Estimates, from a fitted model

For each compound: ML-estimated band gap [eV]; ML-estimated energy of formation [eV/atom]; ML-estimated temperature of fusion [K]
Ti0.98Hf0.02NiW0.028O3, 2.48 -2.48 1924
Zn4P3, 1.26 -0.34 1302
KYS1.85Se0.15, 3.77 -2.17 1814
RbHoZnTe3, 1.75 -1.22 1369
GeV4O8, 0.92 -2.44 1955
Sr0.21Ga1.79O3, 4.66 -2.36 1764
Cs2AgBi0.18Sb0.82Br6, 2.14 -1.23 803
NdBiSSeO, 0.57 -1.80 1403
Gd0.25Y0.75H1.6O0.7, 3.09 -1.80 1551
EuHgGeTe4, 1.18 -0.66 941
Ni1.18Cu0.82ClO3, 1.77 -0.92 1034
Hf3Zr0.94Si0.06O8, 5.47 -3.86 2671
SrRb2Ta2O7 (I4/mmm), 3.81 -2.98 1775
Cs2Na0.25Ag0.75BiBr6, 2.18 -1.31 832
Ba9As2B8P12, 1.51 -0.78 1460
In2ZnSSe3, 2.09 -0.75 1322
NCl3 (nitrogen trichloride), 3.74 0.09 192
Cs2LiYI6, 4.14 -1.71 924
Ga2Si0.7Ge0.3Sb, 0.74 -0.10 756
CaCu2.9Ag0.1Te3, 0.74 -0.60 1131
BaHf0.5Zr0.5S3, 1.76 -2.12 1960
BaAl2S4 (barium thioaluminate), 5.01 -1.81 1621
Fe3P4O15, 2.78 -2.22 1219
AgGaSi0.9Ge0.1S4, 3.35 -0.74 1125